Output of a DFT surrogate for possibly hypothetical materials (not first-principles results)

ML-r²SCAN+rVV10 with HSE06 band edges predicts that P63/mmc InGaO3(10-12) on P-3m1 ZrSe2(0001), fit 2 has a conduction band discontinuity ΔE$_{c}$ (positive if higher in the film) of -0.02 eV.
ML-r²SCAN+rVV10 with HSE06 band edges gives Ca$_{4}$Sb$_{2}$O(001) covered by In$_{4}$Te$_{3}$(010) a conduction band discontinuity ΔE$_{c}$ (positive if higher in the film) of -0.82 eV.
ML-r²SCAN+rVV10 with HSE06 band edges predicts that SrZnO$_{2}$(001) covered by ZnO(10-10) has a conduction band discontinuity ΔE$_{c}$ (positive if higher in the film) of -1.33 eV.
ML-r²SCAN+rVV10 with HSE06 band edges predicts that hexagonal MoTe$_{2}$(0001) covered by Ag$_{2}$ZnSiO$_{4}$(010) has a conduction band discontinuity ΔE$_{c}$ (positive if higher in the film) of -0.06 eV.
ML-r²SCAN+rVV10 with HSE06 band edges predicts that hexagonal BN(0001) covered by GaGeTe(0001) has a conduction band discontinuity ΔE$_{c}$ (positive if higher in the film) of -2.66 eV.
ML-r²SCAN+rVV10 with HSE06 band edges gives cubic CdS(110) covered by Sb$_{2}$S$_{3}$(100) a conduction band discontinuity ΔE$_{c}$ (positive if higher in the film) of 0.01 eV.
ML-r²SCAN+rVV10 with HSE06 band edges predicts that R-3m KPrTe2(10-14) on P42/nmc HfO2(100) (remark: 4f levels left out) has a conduction band discontinuity ΔE$_{c}$ (positive if higher in the film) of -1.55 eV.
ML-r²SCAN+rVV10 with HSE06 band edges gives InGaP$_{2}$(112) [zincblende (110)] covered by MgO(100) a conduction band discontinuity ΔE$_{c}$ (positive if higher in the film) of 3.24 eV.
ML-r²SCAN+rVV10 with HSE06 band edges predicts that Ge$_{2}$As$_{2}$Te$_{5}$(0001) covered by CaTiO$_{3}$(100) has a conduction band discontinuity ΔE$_{c}$ (positive if higher in the film) of 0.72 eV.
ML-r²SCAN+rVV10 with HSE06 band edges gives P-3m1 MgBe2N2(10-11) on I-4 Cu2ZnSnS4(100) a conduction band discontinuity ΔE$_{c}$ (positive if higher in the film) of 4.54 eV.
ML-r²SCAN+rVV10 with HSE06 band edges predicts that Ba$_{2}$TiO$_{4}$(001) covered by BaAl$_{2}$O$_{4}$(0001) has a conduction band discontinuity ΔE$_{c}$ (positive if higher in the film) of -0.75 eV.
ML-r²SCAN+rVV10 with HSE06 band edges predicts that tetragonal HfO$_{2}$(101) covered by Cs$_{2}$TeBr$_{6}$(111) has a conduction band discontinuity ΔE$_{c}$ (positive if higher in the film) of -2.90 eV.
ML-r²SCAN+rVV10 with HSE06 band edges gives YF$_{3}$(010) covered by CsO(010) a conduction band discontinuity ΔE$_{c}$ (positive if higher in the film) of -1.10 eV.
ML-r²SCAN+rVV10 with HSE06 band edges gives ScAl$_{3}$C$_{3}$(10-12) covered by ZrS$_{2}$(0001), coincidence cell 2 a conduction band discontinuity ΔE$_{c}$ (positive if higher in the film) of 0.01 eV.
ML-r²SCAN+rVV10 with HSE06 band edges gives Pnma BaSi2O5(100) on P63/mmc WS2(0001) a conduction band discontinuity ΔE$_{c}$ (positive if higher in the film) of 4.48 eV.
ML-r²SCAN+rVV10 with HSE06 band edges predicts that Mg$_{2}$SiO$_{4}$(100) covered by MgTe(10-10) has a conduction band discontinuity ΔE$_{c}$ (positive if higher in the film) of -0.98 eV.
ML-r²SCAN+rVV10 with HSE06 band edges gives MgSe$_{2}$(100) covered by BaAgSb(0001) a conduction band discontinuity ΔE$_{c}$ (positive if higher in the film) of 0.04 eV.
ML-r²SCAN+rVV10 with HSE06 band edges predicts that R-3m BaNiF6(11-20) on R-3m RbSmO2(10-14) (remark: 4f levels left out) has a conduction band discontinuity ΔE$_{c}$ (positive if higher in the film) of -3.71 eV.
ML-r²SCAN+rVV10 with HSE06 band edges predicts that InF$_{3}$(10-14) covered by ZnSnSb$_{2}$(110) has a conduction band discontinuity ΔE$_{c}$ (positive if higher in the film) of -0.58 eV.
ML-r²SCAN+rVV10 with HSE06 band edges gives MgF$_{2}$(100) covered by MgTe$_{2}$O$_{5}$(110) a conduction band discontinuity ΔE$_{c}$ (positive if higher in the film) of -1.72 eV.
ML-r²SCAN+rVV10 with HSE06 band edges gives RbTmS$_{2}$(10-11) covered by Ge$_{4}$As$_{2}$Te$_{7}$(0001) (remark: 4f levels left out) a conduction band discontinuity ΔE$_{c}$ (positive if higher in the film) of -1.86 eV.
ML-r²SCAN+rVV10 with HSE06 band edges gives CuGaS$_{2}$(101) covered by CaZrO$_{3}$(100) a conduction band discontinuity ΔE$_{c}$ (positive if higher in the film) of 0.93 eV.
ML-r²SCAN+rVV10 with HSE06 band edges gives Cs$_{2}$Se$_{3}$(010) covered by tetragonal HfO$_{2}$(001) a conduction band discontinuity ΔE$_{c}$ (positive if higher in the film) of 1.38 eV.
ML-r²SCAN+rVV10 with HSE06 band edges predicts that AgAlSe$_{2}$(103) covered by Xe(110) has a conduction band discontinuity ΔE$_{c}$ (positive if higher in the film) of 2.97 eV.